Learned estimates of DFT results for materials that may not exist:

We ran ML-r2SCAN+rVV10 on Sr2SeS [R-3m] (at 300 K) and found that its isotopically pure lattice thermal conductivity is 8.7 W/(m K).
When SrCa8As6 [R-3] is calculated with ML-r2SCAN+rVV10, the mean lattice thermal conductivity with one isotope of each element at 300 K by the Boltzmann equation in r2SCAN is 2.02 W/(m K).
We ran ML-DFT-r2SCAN on MgHfS3 [Pnma] (at 300 K) and found that its isotopically pure lattice thermal conductivity is 3.3 W/(m K).
We ran ML-DFT-r2SCAN on La2Ga2B2SeO8 [P-42m] (at 300 K) and found that its isotopically pure lattice thermal conductivity is 3.7 W/(m K).
When samarium oxide fluoride (SmOF) [Pnma] (at 300 K) is calculated with ML-DFT-r2SCAN, the isotopically pure lattice thermal conductivity is 4.5 W/(m K).
When SiBiTe3AtRh [C2/m] (temperature: 300) is calculated with ML-r2SCAN+rVV10, the mean lattice thermal conductivity with one isotope of each element at 300 K by the Boltzmann equation in r2SCAN is 2.16 W/(m K).
When Ba2LaSbO6 [P21/c] is calculated with ML-DFT-r2SCAN, the mean lattice thermal conductivity with one isotope of each element at 300 K by the Boltzmann equation in r2SCAN is 1.52 W/(m K).
When AgBe2GaSe2S2 [Cm] is calculated with ML-r2SCAN+rVV10, the mean lattice thermal conductivity with one isotope of each element at 300 K by the Boltzmann equation in r2SCAN is 4.3 W/(m K).
When MgHfTeO6 [Pc] (temperature: 300) is calculated with ML-DFT-r2SCAN, the mean lattice thermal conductivity with one isotope of each element at 300 K by the Boltzmann equation in r2SCAN is 8.1 W/(m K).
When MgZnTe2 [R3m] (temperature: 300) is calculated with ML-r2SCAN+rVV10, the mean lattice thermal conductivity with one isotope of each element at 300 K by the Boltzmann equation in r2SCAN is 12.2 W/(m K).
We ran ML-DFT-r2SCAN on YbInO3 [Pnma] (at 300 K) and found that its isotopically pure lattice thermal conductivity is 4.1 W/(m K).
When KNdTe2 [R-3m] (at 300 K) is calculated with ML-r2SCAN+rVV10, the isotopically pure lattice thermal conductivity is 3.01 W/(m K).